# Approximate values from a learned model for possibly hypothetical materials (not first-principles results)

Task: estimate the ML-r²SCAN+rVV10 with HSE06 band edges result for Sc replacing Ce in CeS2 (cerium disulfide) (R-3m, #166) (remark: further charges may be stable).
Answer: acceptor level (0/-) above Ev 0.40 eV

Q: What does ML-HSE06 give for C on Sb's site in CdGaSbTe (R3m) (remark: further charges may be stable)?
A: The acceptor level (0/-) above Ev is 0.02 eV.

Q: What does ML-r²SCAN with HSE06 band edges give for Ti on Hf's site in HfTiO4 (P2/c) (remark: further charges may be stable)?
A: The acceptor level (0/-) above Ev is 3.48 eV.

Task: estimate the ML-r²SCAN with HSE06 band edges result for P on S's site in In2S3 (I41/amd) (remark: further charges may be stable).
Answer: acceptor level (0/-) above Ev 0.61 eV

Task: estimate the ML-r²SCAN+rVV10 with HSE06 band edges result for Ti replacing Nb in NbAgRb2Se4 (Fddd, #70) (remark: further charges may be stable).
Answer: acceptor level (0/-) above Ev 0.60 eV

Q: What does ML-HSE06 give for Fe replacing Sb in ScCa2SbO6 (P21/c, #14) (remark: further charges may be stable)?
A: The acceptor level (0/-) above Ev is 1.54 eV.

Task: estimate the ML-r²SCAN with HSE06 band edges result for a Li antisite on the F site in MgLi2F4 (P4122, #91) (remark: further charges may be stable).
Answer: acceptor level (0/-) above Ev 8.50 eV

Task: estimate the ML-HSE06 result for Ni replacing Zn in ZnBaAsF (P4/nmm, #129) (remark: further charges may be stable).
Answer: acceptor level (0/-) above Ev 0.60 eV

Q: What does ML-DD-RSH-CAM give for a vacant Se site in ZrCa3Se4 (P3m1, #156) (remark: further charges may be stable)?
A: The acceptor level (0/-) above Ev is 1.24 eV.

Task: estimate the ML-HSE06 result for a Se antisite on the F site in Ca2SeF2 (I4/mmm, #139) (remark: further charges may be stable).
Answer: acceptor level (0/-) above Ev 0.84 eV

Task: estimate the ML-r²SCAN with HSE06 band edges result for F replacing O in Cu2SrO4 (P4/mnc, #128) (remark: further charges may be stable).
Answer: acceptor level (0/-) above Ev 2.38 eV

Q: What does ML-DD-RSH-CAM give for an Ag antisite on the Mg site in AgYMgSe3 (Cmcm, #63) (remark: further charges may be stable)?
A: The acceptor level (0/-) above Ev is 0.23 eV.

Task: estimate the ML-r²SCAN with HSE06 band edges result for In on Pb's site in PbCO3 (Pnma) (remark: further charges may be stable).
Answer: acceptor level (0/-) above Ev 2.52 eV

Task: estimate the ML-DD-RSH-CAM result for Rh replacing La in Ca4LaO(BO3)3 (lanthanum calcium oxoborate) (Cm, #8) (remark: further charges may be stable).
Answer: acceptor level (0/-) above Ev 4.41 eV

Task: estimate the ML-r²SCAN with HSE06 band edges result for Na vacancy in NaPbB5Se9 (P21/c) (remark: further charges may be stable).
Answer: acceptor level (0/-) above Ev 0.36 eV

Task: estimate the ML-r²SCAN with HSE06 band edges result for B replacing N in MgCa2Li4Si2N6 (C2/m, #12) (remark: further charges may be stable).
Answer: acceptor level (0/-) above Ev 2.31 eV